# Surrogate-model predictions for known or invented materials (not first-principles results)

Calculations on amorphous As51S49 with ML-r2SCAN+rVV10 (remark: a learned potential made the glass) yield a formation energy of -0.02 eV/atom.